{"formula": "AsTeS3", "sg": "P21/m", "xc": "ML-r²SCAN+rVV10", "resistivity–mean free path product along the best axis [×10⁻¹⁶ Ω m²]": 34.0}
{"formula": "Sr2Ca3Zn11Ge3", "sg": "P-6m2", "xc": "ML-r2SCAN meta-GGA", "resistivity–mean free path product along the best axis [×10⁻¹⁶ Ω m²]": 16.8}